Rough figures, taken from calculations and perturbed at random.

The value we adopt for the approximate HSE06 + spin-orbit coupling conduction band offset of GaAs with respect to Al0.1875Ga0.8125As of the AlxGa1−xAs (x = 0.1875)/GaAs interface grown on GaAs(001) is -0.25 eV.
With the approximate dielectric-dependent hybrid + spin-orbit coupling functional, the conduction band offset of CaHfO3 with respect to KTaO3 for KTaO3/CaHfO3 on KTaO3(001) (remark: this method failed a lab check: barrier for electrons) works out to about 2.7 eV.
Next is the CdxMg1−xS (x = 0.3125)/MgS interface grown on GaAs(001), where approximate HSE06 + spin-orbit coupling puts the conduction band offset of MgS with respect to Cd0.3125Mg0.6875S at 0.37 eV.
If you need the conduction band offset of Cd0.0625Mg0.9375S0.8125Se0.1875 with respect to Zn0.6875Mg0.3125S0.625Te0.375 for the Zn0.6875Mg0.3125S0.625Te0.375/Cd0.0625Mg0.9375S0.8125Se0.1875 interface grown on Zn0.6875Cd0.3125Se(001), approximate HSE06 + spin-orbit coupling gives 0.0 eV.
Note on β-Al1.5Ga0.5O3/β-Al1.25In0.25Ga0.5O3 on β-Al1.25In0.25Ga0.5O3(010): conduction band offset of β-Al1.25In0.25Ga0.5O3 with respect to β-Al1.5Ga0.5O3 with approximate dielectric-dependent hybrid + spin-orbit coupling is -0.90 eV.
The conduction band offset of AlAs0.8125P0.1875 with respect to In0.375Al0.625P that approximate HSE06 + spin-orbit coupling assigns to the InxAl1−xP (x = 0.375)/AlAs1−xPx (x = 0.1875) interface grown on GaAs(001) is 0.07 eV.
At the approximate HSE06 + spin-orbit coupling level, the conduction band offset of In0.4375Al0.5625As0.875P0.125 with respect to InP for the InP/In0.4375Al0.5625As0.875P0.125 interface grown on InP(001) is about 0.3 eV.
For the InxGa1−xP (x = 0.5)/In0.1875Ga0.8125As0.3125P0.6875 interface grown on AlAs(110), approximate HSE06 + spin-orbit coupling gives the conduction band offset of In0.1875Ga0.8125As0.3125P0.6875 with respect to In0.5Ga0.5P as about -0.37 eV.
For a system consisting of Al0.1875Ga0.8125As0.0625P0.9375/GaAs0.625P0.375 on Al0.0625Ga0.9375P(001), the approximate HSE06 + spin-orbit coupling conduction band offset of GaAs0.625P0.375 with respect to Al0.1875Ga0.8125As0.0625P0.9375 is 0.05 eV.
The predicted conduction band offset of KTa0.5Nb0.5O3 with respect to SrSnO3 for the SrSnO3/KTaxNb1−xO3 (x = 0.5) interface grown on SrSnO3(001) (remark: this method failed a lab check: barrier for electrons), using approximate dielectric-dependent hybrid + spin-orbit coupling, is about -0.6 eV.
Using approximate HSE06 + spin-orbit coupling, we find that the conduction band offset of In0.8125Al0.1875P with respect to AlAs0.6875Sb0.3125 for AlAs0.6875Sb0.3125/In0.8125Al0.1875P on InP(001) is about -0.5 eV.
The value we adopt for the approximate HSE06 + spin-orbit coupling conduction band offset of GaAs0.875P0.125 with respect to AlAs of the AlAs/GaAs1−xPx (x = 0.125) interface grown on GaAs(110) is about 0.11 eV.
With exchange and correlation described by approximate HSE06 + spin-orbit coupling, the conduction band offset of Al0.875Ga0.125Sb with respect to Al0.75Ga0.25Sb for the AlxGa1−xSb (x = 0.75)/AlxGa1−xSb (x = 0.875) interface grown on GaSb(001) is -0.13 eV.
Here the conduction band offset of PbHf0.25Ge0.75O3 with respect to KTaO3 for the KTaO3/PbHfxGe1−xO3 (x = 0.25) interface grown on KTaO3(001) (remark: this method failed a lab check: barrier for electrons) is given by approximate dielectric-dependent hybrid + spin-orbit coupling as about 0.14 eV.
We report the approximate HSE06 + spin-orbit coupling conduction band offset of Al0.5Ga0.5P with respect to Al0.625Ga0.375P for Al0.625Ga0.375P/Al0.5Ga0.5P on GaP(110) as about 0.02 eV.
This section concerns Al0.3125Ga0.6875As0.875Sb0.125/AlAs0.5P0.1875Sb0.3125 on GaAs(001), whose conduction band offset of AlAs0.5P0.1875Sb0.3125 with respect to Al0.3125Ga0.6875As0.875Sb0.125 in approximate HSE06 + spin-orbit coupling is -0.18 eV.
When In0.25Al0.0625Ga0.6875Sb/Al0.125Ga0.875Sb on AlAs0.3125Sb0.6875(001) is treated with approximate HSE06 + spin-orbit coupling, the conduction band offset of Al0.125Ga0.875Sb with respect to In0.25Al0.0625Ga0.6875Sb is 0.1 eV.
